Estimates, from a fitted model

Columns: ML-estimated θ_D [kelvin]; ML-estimated highest optical phonon frequency [cm^-1]; ML-estimated hardness [gigapascals]; ML-estimated formation enthalpy [eV per atom]; ML-estimated shear modulus [gigapascals]
Eu₀.₉₅Gd₀.₀₅Sn is 190 145 1.79 -0.8 24.9
SiAg₈Se₆ is 150 390 0.99 -0.23 12.5
Ba₀.₄Sr₁.₆ZnWO₆ is 370 847 8.1 -2.7 58
HoInMoRh₄ is 300 268 4.50 -0.51 70
HoSi₃Fe is 440 443 6.6 -0.55 70
Sm2TiAsO6 is 420 747 8.3 -3.1 64
TiBi₂ is 200 210 2.15 -0.27 36.1
BaIn₉Ni₂ is 200 195 2.55 -0.27 26.1